# Properties predicted by machine learning for real and hypothetical materials

Compound  Symmetry  Case  Functional  Remark  Result
tetragonal Cs3 H7 Pd1  P4/mbm  -  ML-DFT (r2SCAN)  -  static relative permittivity 8.8
MgBePd3O8  R-3m  -  ML-DFT (r2SCAN)  -  heat of formation -1.20 eV per atom
monoclinic As2 Cu2 Fe1 O9  C2  -  ML-r²SCAN+U  -  hole mass 5.8 mₑ
Ge0.28125Si0.71875/Ge heterojunction on Si0.65625Ge0.21875Sn0.125(001)  -  -  ML-HSE06 + spin-orbit coupling  this method failed a lab check  valence-band edge of Si0.71875Ge0.28125 above that of Ge -0.49 eV
CuZn(CO3)(OH)  Pmn21  -  ML-DFT (r2SCAN)  -  static relative permittivity 6.8
Ag3Zn8Fe  P-6m2  -  ML-DFT (r2SCAN)  -  plasma frequency 4.67 eV
TlAsS4  I-4  -  ML-r²SCAN+rVV10  -  bulk modulus B 21.9 GPa
Al5Se8  F-43m  (100) surface  ML-DFT-PBEsol  -  workfunction 5.89 eV
ScCo on β-Ga2O3(-201)  -  -  ML-DFT (r2SCAN)  -  interfacial energy γ -3.24 J m⁻²
Pb4Zr3TiO12  P1  Au on Pb's site, in the growth that favours it most  ML-r²SCAN with HSE06 band edges  further charges may be stable  defect formation energy at mid-gap 1.23 eV
trigonal CAS2 (CaAl2Si2O8)  P-3c1  temp. 300 K  ML-DFT (r2SCAN)  -  k_L (no isotope scattering) 9.8 W/m-K
Cs2LiTiSb2  Ibam  (010) surface  ML-DFT (r2SCAN)  -  ionization energy 1.25 eV
monoclinic Ba1 O13 S4  C2/c  -  ML-DFT (r2SCAN)  without LO-TO splitting  maximum zone-center phonon frequency (no LO-TO splitting) 1423 cm^-1
Sr0.5Ba0.5HfO3/AgNbO3 heterojunction on LaInO3(001)  -  -  an ML model of a dielectric-dependent hybrid + spin-orbit coupling  this method failed a lab check  valence-band edge of Ba0.5Sr0.5HfO3 above that of AgNbO3 -1.14 eV
a-Y0.6Sr0.4O1.3 on top of GaN  -  -  ML-r²SCAN with hybrid band edges  a learned potential made the glass; this method failed a lab check  electron injection barrier 1.40 eV
monoclinic C2 Ga2 Ge2 Na1 Sc2  P2/m  -  ML-r²SCAN+rVV10  -  predicted electronic band gap 0.00 eV
Si-Al-O-N glass (cation ratio Si:Al = 70:30, N/(N+O) = 0.39)  -  -  ML-r²SCAN with HSE06's shift  a learned potential made the glass; this method failed a lab check  predicted Tauc band gap 5.39 eV
AgAlS2  I-42d  P on S's site  ML-r²SCAN with HSE06 band edges  further charges may be stable  ε(0/-) − E_v 1.56 eV
Pd3Ga2  I4/mmm  (105) surface  ML-DFT (r2SCAN)  -  workfunction 4.79 eV
orthorhombic Cd2 Hg1 Se3  Fdd2  Se_i defect  ML-hybrid DFT (HSE06)  further charges may be stable  ε(+/0) − E_v 0.35 eV
MgSe/CdS on InP(110)  -  -  ML-HSE06 + spin-orbit coupling  this method failed a lab check  valence-band edge of MgSe above that of CdS -0.25 eV
rhombohedral calcium titanium oxide (CaTiO3)  R-3c  -  ML-B3LYP  without LO-TO splitting  maximum zone-center phonon frequency (no LO-TO splitting) 834 cm^-1
Er5Si3 on c-BN(110)  -  -  ML-DFT (r2SCAN)  -  interfacial energy γ 2.65 J m⁻²
a-Lu0.9Al0.1O1.5 on top of 4H-SiC  -  -  ML-r²SCAN with hybrid band edges  a learned potential made the glass; this method failed a lab check  electron injection barrier 0.15 eV